Machine-learning estimates

ML-r²SCAN+U predicts that VCoP6Pt2O24 (C2/m) has a hole mass of 7.4 m_e.
ML-HSE06 with spin-orbit coupling where it matters, averaged at 300 K, over all directions gives Mg4InSbS4 (Imm2) (carriers: holes) a mean hole mass in HSE06 of 0.44 mₑ.
ML-r²SCAN+rVV10 predicts that Ba5Al2As6 (Pbam) has a hole mass of 0.68 m_e.
ML-r²SCAN predicts that NaAcGeO3 (C2/m) has a hole mass of 1.28 m_e.
ML-r²SCAN gives BaCa6Bi2SiO6 (Cmcm) a hole mass of 0.51 m_e.
ML-r²SCAN gives K3Ca2RuO6 (C2/m) a hole mass of 7.8 m_e.
ML-r²SCAN+rVV10 gives C14H11NaO4 (P-1) a hole mass of 10.4 m_e.
ML-r²SCAN+U predicts that Ba3LaCo2O8 (Cm) has a hole mass of 2.20 m_e.